Output of a DFT surrogate for possibly hypothetical materials (not simulated directly).

When AlCrO₃ (#15) is calculated with ML-r²SCAN+U, the vibrational free energy at 100 K is 86.1 meV/atom.
When NaLaTe2 (R-3m) is calculated with ML-r²SCAN+rVV10, the vibrational free energy at 100 K is 10.1 meV/atom.
When CdBeS₂ (#33) is calculated with ML-r²SCAN, the vibrational free energy at 100 K is 48.6 meV/atom.
When Sr₂SbPO₆ (#87) is calculated with ML-r²SCAN+U, the vibrational free energy at 100 K is 61.9 meV/atom.
When C₁₈H₂₀CuN₄S₆ (#2) is calculated with ML-r²SCAN+rVV10, the vibrational free energy at 100 K is 195.9 meV/atom.
When BaCaZr₂O₆ (#194) is calculated with ML-r²SCAN+U, the vibrational free energy at 100 K is 53.9 meV/atom.
When Pr₄Nd₂Zn₃Te₈S₄ (#227) is calculated with ML-r²SCAN, the vibrational free energy at 100 K is 16.2 meV/atom.
When LiTbGe (#189) is calculated with ML-r²SCAN, the vibrational free energy at 100 K is 32.6 meV/atom.